Predictions of a model fitted to DFT for materials that may not exist (not simulated directly):

With ML-r²SCAN, we obtain for Zr6Sr2O13 (C2/m, No. 12) a ρλ product along the best axis of 30.0 ×10⁻¹⁶ Ω m².
Calculations on PrNiMg (P-62m) with ML-r²SCAN yield a ρλ product along the best axis of 11.4 ×10⁻¹⁶ Ω m².
Calculations on Zr2InSc2 (P-3m1, No. 164) with ML-r²SCAN yield a ρλ product along the best axis of 18.2 ×10⁻¹⁶ Ω m².
Calculations on Zn12Ni5Y2 (I4/m, No. 87) with ML-r²SCAN yield a ρλ product along the best axis of 11.3 ×10⁻¹⁶ Ω m².
With ML-r²SCAN, we obtain for Ga2Ni3TiC2 (P3m1, No. 156) a ρλ product along the best axis of 12.7 ×10⁻¹⁶ Ω m².
With ML-r²SCAN, we obtain for In2Pt7Y (I4/mmm, No. 139) a ρλ product along the best axis of 16.0 ×10⁻¹⁶ Ω m².
With ML-r²SCAN, we obtain for Sn6Ni18Sc8SbAs3 (I4mm, No. 107) a ρλ product along the best axis of 13.5 ×10⁻¹⁶ Ω m².
With ML-r2SCAN+rVV10, we obtain for K5O2 (C2/c, No. 15) a ρλ product along the best axis of 55.6 ×10⁻¹⁶ Ω m².
Calculations on Si3Cu4Al4 (Immm, No. 71) with ML-r²SCAN yield a ρλ product along the best axis of 11.1 ×10⁻¹⁶ Ω m².
With ML-r²SCAN, we obtain for Au6ZnGe (P4/mmm, No. 123) a ρλ product along the best axis of 11.2 ×10⁻¹⁶ Ω m².
Calculations on NiV3Zr2 (P63/mmc, No. 194) with ML-r²SCAN yield a ρλ product along the best axis of 14.9 ×10⁻¹⁶ Ω m².
Calculations on Y3Te2S2 (R-3m, No. 166) with ML-r²SCAN yield a ρλ product along the best axis of 25.9 ×10⁻¹⁶ Ω m².
Calculations on Ag7Zn4Ga (C2/m) with ML-r²SCAN yield a ρλ product along the best axis of 9.4 ×10⁻¹⁶ Ω m².
Calculations on Sc4Y2Sb3C3 (C2/c, No. 15) with ML-r²SCAN yield a ρλ product along the best axis of 19.6 ×10⁻¹⁶ Ω m².
With ML-r²SCAN, we obtain for Pt2Hf3Sr4 (C2/m, No. 12) a ρλ product along the best axis of 21.7 ×10⁻¹⁶ Ω m².
With ML-r²SCAN, we obtain for ZnTa4Ge2S (P-6m2, No. 187) a ρλ product along the best axis of 22.3 ×10⁻¹⁶ Ω m².
Calculations on Th3Pd2Al4 (C2/m) with ML-r²SCAN yield a ρλ product along the best axis of 20.1 ×10⁻¹⁶ Ω m².
With ML-r²SCAN, we obtain for Ag3MnY3Ge2 (P-62m, No. 189) a ρλ product along the best axis of 23.3 ×10⁻¹⁶ Ω m².
With ML-r2SCAN+rVV10, we obtain for Ni4TeMo2W2S3 (Pmm2, No. 25) a ρλ product along the best axis of 16.7 ×10⁻¹⁶ Ω m².
With ML-r²SCAN, we obtain for Au2Pt6FeCr (I4/mcm, No. 140) a ρλ product along the best axis of 11.5 ×10⁻¹⁶ Ω m².
Calculations on Ga4Cu15Ge (P4/mmm, No. 123) with ML-r²SCAN yield a ρλ product along the best axis of 8.3 ×10⁻¹⁶ Ω m².
Calculations on Ti4InP (Cmcm) with ML-r²SCAN yield a ρλ product along the best axis of 17.8 ×10⁻¹⁶ Ω m².
With ML-r²SCAN, we obtain for In6Nb4Y3Ca3 (Cmcm, No. 63) a ρλ product along the best axis of 22.4 ×10⁻¹⁶ Ω m².
Calculations on TaIr8 (I4/mmm) with ML-r²SCAN yield a ρλ product along the best axis of 7.0 ×10⁻¹⁶ Ω m².
With ML-r²SCAN, we obtain for BiAlAgY5 (Fmmm, No. 69) a ρλ product along the best axis of 32.4 ×10⁻¹⁶ Ω m².
With ML-r²SCAN, we obtain for ZrTiSi4 (Amm2) a ρλ product along the best axis of 23.1 ×10⁻¹⁶ Ω m².
Calculations on GaNiLa6 (Amm2, No. 38) with ML-r²SCAN yield a ρλ product along the best axis of 23.7 ×10⁻¹⁶ Ω m².
Calculations on Pt4Ca3Si4 (Immm, No. 71) with ML-r²SCAN yield a ρλ product along the best axis of 11.5 ×10⁻¹⁶ Ω m².
With ML-r²SCAN, we obtain for RhNiCu2Mg2 (P-1, No. 2) a ρλ product along the best axis of 11.4 ×10⁻¹⁶ Ω m².
Calculations on AgHf3C (I4/mcm, No. 140) with ML-r²SCAN yield a ρλ product along the best axis of 18.2 ×10⁻¹⁶ Ω m².
Calculations on Gd6MnNi18Sb4P6 (P4/mmm) with ML-r²SCAN yield a ρλ product along the best axis of 15.6 ×10⁻¹⁶ Ω m².
With ML-r2SCAN+rVV10, we obtain for Sr3Au3As2 (Cmcm) a ρλ product along the best axis of 25.0 ×10⁻¹⁶ Ω m².